* Ga4Ni4Y3 [I-43m]: ML-r²SCAN, quasi-harmonic to first order α_V/3 at 300 K (r2SCAN) 11.1 ppm/°C
* In3Mg2Ag3Se8 [R-3m]: ML-r2SCAN modulus of elasticity in shear 19.1 GPa
* SrF2 [Fm-3m], O_{F} defect: ML-r²SCAN with HSE06 band edges (remark: further charges may be stable) E(-1/0) - E_VBM 4.53 eV
* junction between AlGaSb (Al fraction 0.375) and InSb (substrate: InAs0.9375Sb0.0625(001)): ML-HSE06+SOC (remark: this method failed a lab check) valence band step from the second layer to the first layer -0.46 eV
* Zr5Si2Ge2W2N16 [P21]: ML-r2SCAN predicted energy band gap 1.99 eV
* I4/mmm Ba2ZrS4(001) on Fm-3m PbTe(100): ML-r²SCAN+rVV10 (remark: this method failed a lab check) work of separation (WoS) 0.48 J/m²
* Ca7Sc2O10 [P-1], (120) surface: ML-r2SCAN surface energy σ 0.82 J/m²
* Nb2CS2 contact to 1L MoSi2N4: ML-r²SCAN+rVV10 work of separation without relaxation 0.33 J/m²
* Tl3Ir7 [P21/c]: ML-r²SCAN+rVV10 modulus of elasticity in shear 44.0 GPa
* non-crystalline silicon-carbon-hydrogen (74 at.% Si, 17 at.% C and 9 at.% H, 2.123 g/cm3): ML-r2SCAN (remark: a learned potential made the glass) static relative permittivity ε_r 15.1
* non-crystalline Ga0.78Mg0.22O1.39: ML-r2SCAN (remark: a learned potential made the glass) static relative permittivity ε_r 10.9
* Na3AsS4 [I-43m]: ML-r²SCAN+rVV10 predicted energy band gap 1.93 eV
* amorphous SiO2/HfO2 stack with an oxide layer whose cations are 50% radium and 50% tungsten at a combined areal density of 3.6×10¹⁴ cm⁻²: ML-r2SCAN (remark: a learned potential made the glass; this method failed a lab check; the HfO2 is largely crystalline) ΔVt -0.810 V
* CuBaAs2 [R3m], (11-20) surface: an ML model of the study of adsorption in HSE06+D4 (starting from r²SCAN's structures) HSE06+D4 adsorption energy of nitrogen 0.85 eV
* Pt [Fm-3m], dilute Ca solute: ML-r2SCAN solution energy relative to the elemental solute -2.30 eV
* Pd(NH3)4Cl2·4NH3 [P21/c]: ML-r²SCAN+rVV10 predicted energy band gap 3.69 eV
* Cu2Ge [P-62m]: ML-r2SCAN predicted energy band gap 0.00 eV
* VIr3(110) [Pm-3m]/CoSi(111) [P213] interface: ML-r²SCAN+rVV10 (remark: this method failed a lab check) work of separation (WoS) 5.27 J/m²
* V9In2Ge [Imm2]: ML-r2SCAN predicted energy band gap 0.00 eV
* TcCo2Ru [P3m1]: ML-r2SCAN average linear thermal expansion coefficient at 300 K 9.2 ppm/°C
* Sr3Mg7Pt4 [C2/m], (001) surface: ML-r2SCAN work function 3.06 eV
* RaGe2O5 [Cmce], Se_{O} defect: ML-DD-RSH-CAM (remark: further charges may be stable) E(0/+1) - E_VBM 2.29 eV
* interface between Cr(110) and Ta2C(0001): ML-r²SCAN+rVV10 (remark: this method failed a lab check) interfacial cleavage energy 5.08 J/m²
* PtO2(100) [Pnnm]/ZnP2(001) [P43212] interface: ML-r²SCAN+rVV10 (remark: this method failed a lab check) work of separation (WoS) 2.20 J/m²
* ordered Sr0.25Ca0.75S [Cmmm], at 300 K: ML-r²SCAN+rVV10 isotopically pure lattice thermal conductivity 11.4 W m-1 K-1
* Ti5Ge4 [Cmce]: ML-r2SCAN modulus of elasticity in shear 81 GPa
* Na3Sb(0001) [P63/mmc]/SrO(100) [Fm-3m] interface: ML-r²SCAN+rVV10 (remark: this method failed a lab check) work of separation (WoS) 0.50 J/m²
* KAlP2S7 [C2], neutral S vacancy, S-rich: ML-r²SCAN+rVV10 formation energy E_f 1.03 eV
* GaAs0.0625P0.9375/GaP on GaP(001): ML-HSE06+SOC (remark: this method failed a lab check) valence band step from the second layer to the first layer 0.05 eV
* amorphous W68Sn24Zr8 oxide: ML-r²SCAN+rVV10 (remark: a learned potential made the glass) ρ 5.68 g cm⁻³
* amorphous SiO2/HfO2 stack with an oxide layer whose cations are 50% niobium and 50% holmium at a combined areal density of 10.9×10¹⁴ cm⁻²: ML-r2SCAN (remark: a learned potential made the glass; this method failed a lab check; the HfO2 is largely crystalline) ΔVt -0.143 V
* HfScN2 [P4/mmm], (102) surface: ML-r2SCAN work function 1.91 eV